formula & space group & theory & binding energy of the electron polaron [meV] \\
\hline
orthorhombic TlYbCl$_3$ & Pnma & ML-r2SCAN+rVV10 and r2SCAN & 60 \\
GeSeS & C2/m & ML-r2SCAN+rVV10 and r2SCAN & 23 \\